Estimated by a model fitted to DFT

With ML-predicted r²SCAN+rVV10, we obtain for the tetragonal Ta2B (001)/orthorhombic Cu2GeTe3 (010) interface an ideal work of separation (W_sep) of 2.58 J m-2.
With ML-predicted r²SCAN+rVV10, we obtain for P-62m Pt2Ge(10-11) on P63/mmc V2AlC(0001) an ideal work of separation (W_sep) of 4.67 J m-2.
With ML-predicted r²SCAN+rVV10, we obtain for the hexagonal YB2 (10-11)/orthorhombic ScAlN2 (010) [wurtzite (10-10)] interface (remark: this method failed a lab check: work of separation) an ideal work of separation (W_sep) of 3.01 J m-2.
Calculations on Sr(001) on B-ended HfB2(0001) (aluminium diboride structure) with ML-predicted r²SCAN+rVV10 (remark: this method has passed no lab check, and failed one on pairs that react) yield a separation work of 2.97 J m-2.
With ML-predicted r²SCAN+rVV10, we obtain for the fcc Al (110)/cubic MgTe2 (100) interface (remark: this method failed a lab check: work of separation) an ideal work of separation (W_sep) of 0.7 J m-2.
With ML-predicted r²SCAN+rVV10, we obtain for Fm-3m TaN(100) on Pmna PdP2O6(010) (remark: this method failed a lab check: work of separation) an ideal work of separation (W_sep) of 1.63 J m-2.
With ML-predicted r²SCAN+rVV10, we obtain for the cubic YZn (100)/hexagonal Ru (0001) interface an ideal work of separation (W_sep) of 3.77 J m-2.
With ML-predicted r²SCAN+rVV10, we obtain for the cubic DyH2 (111)/hexagonal MnTe (0001) interface (remark: this method failed a lab check: work of separation) an ideal work of separation (W_sep) of 0.91 J m-2.
Calculations on the monoclinic SrNb2O6 (010)/monoclinic Cu2SiSe3 (010) interface with ML-predicted r²SCAN+rVV10 yield an ideal work of separation (W_sep) of 0.78 J m-2.
Calculations on the tetragonal TiH2 (101)/cubic GeTe (111) interface with ML-predicted r²SCAN+rVV10 (remark: this method failed a lab check: work of separation) yield an ideal work of separation (W_sep) of 0.88 J m-2.
With ML-predicted r²SCAN+rVV10, we obtain for the hexagonal Ti (10-10)/tetragonal ScPO4 (110) interface (remark: this method failed a lab check: work of separation) an ideal work of separation (W_sep) of 1.97 J m-2.
Calculations on the tetragonal BaTe3 (001)/trigonal La2O2S (01-11) interface with ML-predicted r²SCAN+rVV10 yield an ideal work of separation (W_sep) of 0.32 J m-2.
Calculations on the rhombohedral Ba2NF (01-12)/benitoite-type BaTiSi3O9 (0001) interface with ML-predicted r²SCAN+rVV10 yield an ideal work of separation (W_sep) of 0.86 J m-2.
With ML-predicted r²SCAN+rVV10, we obtain for the NaTl-type LiGa (110)/tetragonal NbPd3 (101) interface an ideal work of separation (W_sep) of 3.03 J m-2.
Calculations on P63/m Nb3Se4(10-10) on Fm-3m ZrN(100) with ML-predicted r²SCAN+rVV10 yield an ideal work of separation (W_sep) of 1.59 J m-2.
Calculations on the pyroxene-type BiGaO3 (010)/ε-GaSe (0001) interface with ML-predicted r²SCAN+rVV10 yield an ideal work of separation (W_sep) of 0.24 J m-2.
With ML-predicted r²SCAN+rVV10, we obtain for the hexagonal Pt2Ge (10-10)/trigonal BiPO4 (10-10) interface (remark: this method failed a lab check: work of separation) an ideal work of separation (W_sep) of 0.81 J m-2.
Calculations on P6/mmm NbB2(0001) on Fm-3m Li2Te(111) with ML-predicted r²SCAN+rVV10 (remark: this method failed a lab check: work of separation) yield an ideal work of separation (W_sep) of 1.11 J m-2.
Calculations on Cmc21 WP2(010) on I41md TaP(103) with ML-predicted r²SCAN+rVV10 yield an ideal work of separation (W_sep) of 1.9 J m-2.
With ML-predicted r²SCAN+rVV10, we obtain for Fddd TiSi2(010) on P63/mmc V2AlC(0001) an ideal work of separation (W_sep) of 4.92 J m-2.
Calculations on the hexagonal Be (0001)/hexagonal Pd2Ge (10-10) interface with ML-predicted r²SCAN+rVV10 yield an ideal work of separation (W_sep) of 2.98 J m-2.
With ML-predicted r²SCAN+rVV10, we obtain for Na (110) in contact with MoB (112) (remark: this method has passed no lab check, and failed one on pairs that react) a separation work of 1.47 J m-2.
With ML-predicted r²SCAN+rVV10, we obtain for the cubic ScSe (100)/cubic Ho2O3 (100) interface (remark: this method failed a lab check: work of separation) an ideal work of separation (W_sep) of 0.98 J m-2.
Calculations on Fm-3m ZrB12(100) on Pm-3m HfRu(100) with ML-predicted r²SCAN+rVV10 yield an ideal work of separation (W_sep) of 4.88 J m-2.